Learned estimates of DFT results for materials that may not exist

compound, space group, theory, minimum unscreened plasma energy over polarizations [eV]
FeCoPt4, "P4mm, tetragonal", ML-r²SCAN, 4.84
Ba2SrAu, "Pnna, orthorhombic", ML-r²SCAN, 1.56
SnGa, Cmcm, ML-r2SCAN+rVV10, 7.72
CaPtInSn, R3m, ML-r²SCAN, 4.26
MgPdAu, Cm, ML-r²SCAN, 5.50
BaPtZn3, "Pm-3m, cubic", ML-r²SCAN, 3.00
Sc2Ir5GaSi2, "P4/mbm, tetragonal", ML-r²SCAN, 1.64
Sr2Ni2Ag, "Immm, orthorhombic", ML-r²SCAN, 2.86
Ti4GeSiC2, P-6m2, ML-r²SCAN, 3.26
Ca3Ni2As4, "C2/m, monoclinic", ML-r²SCAN, 1.61
CaScInSb3Au4, "R3m, rhombohedral", ML-r²SCAN, 1.96
YZn4Fe6B4Rh4, P1, ML-r²SCAN, 2.05
NbPtRu, "Pm, monoclinic", ML-r²SCAN, 3.22
AuYSr4, "P6/mmm, hexagonal", ML-r²SCAN, 1.81
Ru6AgAu, R-3, ML-r²SCAN, 3.85
RuGa4, "Cm, monoclinic", ML-r²SCAN, 2.35